# Properties predicted by machine learning (not first-principles results)

- Ba3Ca3Mg3Al8CdS22 (P2/m): ML-DFT-r2SCAN clamped-ion permittivity ε∞ computed with the r2SCAN functional 4.62
- NbSeCl (R3m): ML-r2SCAN+rVV10 and HSE06 optical dielectric constant 9.0
- Na7HfSiGe7B24 (Pc): ML-DFT-r2SCAN clamped-ion permittivity ε∞ computed with the r2SCAN functional 8.2
- NaCuGePbS4 (P1): ML-DFT-r2SCAN optical dielectric constant 7.26
- Lu(OH)2Br (P2_1/m): ML-r2SCAN and r2SCAN+rVV10 optical dielectric constant 3.61
- CaTa2O6 (calcium metatantalate) (C2/c): ML-DFT-r2SCAN optical dielectric constant 4.27
- GeBN2Cl (P2_1): ML-DFT-r2SCAN clamped-ion permittivity ε∞ computed with the r2SCAN functional 3.27
- BiCu2SbS4 (P1): ML-r2SCAN and r2SCAN+rVV10 optical dielectric constant 12.1